Compound  Symmetry  Functional  Vibrational contribution to the free energy at 50 K [meV per atom]
HgSc2S4  Fd-3m  ML-r2SCAN  37.3
Al2SiSe  No. 122  ML-r2SCAN  46.1
Ag2GeS3  Imm2  ML-r2SCAN  30.6
SnRaAs2Se8  No. 147  ML-r2SCAN+rVV10  22.0